# Predictions of a model fitted to DFT for materials that may not exist (not simulated directly)

Within an ML model of a learned potential, a-Al0.54Sc0.25Si0.12Sr0.09O1.515 is found to have a density of 3.22 g/cm³.